compound	symmetry	case	functional	change of the net moment by a vacancy [μB]
O4VY	No. 14	Va_{O}^×	ML-DFT-r2SCAN	1.199
Al2O12ScSr3Ta2	No. 115	Vac_{O}^×	ML-DFT-r2SCAN	0.012